Surrogate-model predictions

compound; method; remark; work of separation W_sep [J m⁻²]
CaHCl (001) with an YbSi2 (11-21) overlayer; ML-r2SCAN+rVV10; this method failed a lab check: work of separation; 0.4
WS2 (0001) with a SnF4 (001) overlayer; ML-r2SCAN+rVV10; -; 0.2
Ru2Si (001) with a PtSn (10-11) overlayer; ML-r2SCAN+rVV10; -; 3.1
Au (111) with a FePt (100) overlayer; ML-r2SCAN+rVV10; -; 3.2
HgPo (100) with a TiB (001) overlayer; ML-r2SCAN+rVV10; -; 2.8
ZnTe (111)B with a BaMg2P2 (0001) overlayer; ML-r2SCAN+rVV10; -; 0.9
BeO (10-10) with a PdGe (111) overlayer; ML-r2SCAN+rVV10; this method failed a lab check: work of separation; 0.8
HgIn (01-12) with a Pd (100) overlayer; ML-r2SCAN+rVV10; -; 3.2
Pnma Ir2Si(010) on Pm-3m PdCu3(110); ML-r2SCAN+rVV10; -; 3.6
Fm-3m Ir2P(100) on Cmcm ZrGe2(010); ML-r2SCAN+rVV10; -; 5.7
Li2CN2 (101) with a monoclinic MoO2 (10-1) overlayer; ML-r2SCAN+rVV10; this method failed a lab check: work of separation; 1
c-BN (110) with a PtSe2 (0001) overlayer; ML-r2SCAN+rVV10; this method failed a lab check: work of separation; 0.3
Zr (0001) with a Co2MnSn (100) overlayer; ML-r2SCAN+rVV10; -; 4.7
RbHoO2 (10-11) with a PtSe2 (0001) overlayer; ML-r2SCAN+rVV10; this method failed a lab check: work of separation; 0.3
P4/mmm CoPt(001) on R-3m Bi(0001); ML-r2SCAN+rVV10; -; 2.2
SmRh (100) with a ZrRu (110) overlayer; ML-r2SCAN+rVV10; -; 4.1
Cmcm Pd3S(001) on Fm-3m Au(110); ML-r2SCAN+rVV10; -; 2.7
Tc (0001) with a NbC (100) overlayer; ML-r2SCAN+rVV10; -; 3.5
TbTe (100) with a CuS2 (100) overlayer; ML-r2SCAN+rVV10; -; 1.5
Na (100) with a Ti2O (0001) overlayer; ML-r2SCAN+rVV10; -; 1.3
P-3m1 SrMg2Sb2(0001) on Immm Rb2PtS2(011); ML-r2SCAN+rVV10; -; 0.4
PtIn2 (110) with a NbSe2 (0001) overlayer; ML-r2SCAN+rVV10; -; 1
RuP2 (101) with an YB2 (11-20) overlayer; ML-r2SCAN+rVV10; this method failed a lab check: work of separation; 3.1
SrAl4O7 (100) with a PtSi (100) overlayer; ML-r2SCAN+rVV10; this method failed a lab check: work of separation; 0.9